# Learned estimates of DFT results for materials that may not exist (not calculations)

With ML-r2SCAN+SOC, we obtain for Rb₃Sn₂PtBr₈Cl [Amm2] a valence-band spin-splitting coefficient α of 0.1367 eV Å.